compound, space group, case, method, remark, result
TiAl(110) [P4/mmm]/BaTiO₃(110) [P4mm] junction, -, -, ML-r2SCAN+rVV10, this method failed a lab check, ideal work of separation (W_sep) 1.8 J m-2
BaSc₂CuO₅, P1, -, ML-r2SCAN+U, -, modulus of rigidity (G) 67 GPa
amorphous Sb64Mg36 oxide, -, -, ML-r2SCAN, a learned potential made the glass, formation energy per atom -2.2 eV atom⁻¹
TiRuO₄, I4₁md, "neutral O vacancy, O-rich", ML-r2SCAN, -, formation enthalpy 3.6 eV
YSc₂IrO₈, Cmmm, -, ML-HSE06, -, estimated band gap 1.1 eV
CaAu₂GeSe₂S₂, C2, -, ML-r2SCAN+rVV10, -, valence-band hole effective mass 0.6 m0
Sc₃Ni₂Rh, P4/mmm, -, ML-r2SCAN, -, estimated band gap 0.0 eV
TlF₂(001) surface, Pbca, from the bulk band edges, ML-HSE06, -, ionization potential 7.7 eV